Formula, Symmetry, Functional, Result
Hf5P3Si, P21/c, ML-r2SCAN, reflectance (633 nm) 53.2 %
Ga3PtLa, "I-4m2, #119", ML-r2SCAN, wavelength (dip in reflectance) 632 nm
Sn3Ba2Sb, "Fmmm, #69", ML-r2SCAN, density 5.73 g/cm³
Fr3(B12H12)I, P1, ML-HSE06, predicted least direct gap with spin-orbit coupling 4.92 eV